# Machine-learning estimates for known or invented materials (not simulated directly)

[ML-r2SCAN+rVV10] Ta0.74B0.26Ox glass (remark: a learned potential made the glass): formation energy = -2.90 eV/atom
[ML-r2SCAN+rVV10] amorphous Hf69Si17Mg14 oxide (remark: a learned potential made the glass): formation energy = -3.51 eV/atom